Estimated by a model fitted to DFT

ML-estimated r2SCAN+rVV10 predicts that Fm-3m TaC(100) on I4/m Ta4N5(001) has a work of separation per unit area of 3.63 J/m².
ML-estimated r2SCAN+rVV10 predicts that a bcc Li(100)/orthorhombic Fe3Al2Si4(010) stack has a work of separation per unit area of 2.17 J/m².
ML-estimated r2SCAN+rVV10 gives Al3Sc(111) deposited on TaN-terminated ε-Fe2N-structured Ta2N(11−21) (remark: this method has passed no lab check, and failed one on pairs that react) an interface separation energy of 3.07 J/m².
ML-estimated r2SCAN+rVV10 gives a cubic ZrIr3(100)/rhombohedral CdCl2(0001) stack (remark: this method failed a lab check: work of separation) a work of separation per unit area of 0.51 J/m².
ML-estimated r2SCAN+rVV10 predicts that a D022 NbGa3(001)/A15 Nb3Au(111) stack has a work of separation per unit area of 3.39 J/m².
ML-estimated r2SCAN+rVV10 predicts that a fcc Pd(111)/perovskite Ti3AlC(110) stack has a work of separation per unit area of 5.38 J/m².
ML-estimated r2SCAN+rVV10 predicts that P42/mnm SnO2(110) on R-3m AgScO2(01-12) has a work of separation per unit area of 1.96 J/m².
ML-estimated r2SCAN+rVV10 gives a cubic ThN(111)/hexagonal Mg(0001) stack a work of separation per unit area of 1.72 J/m².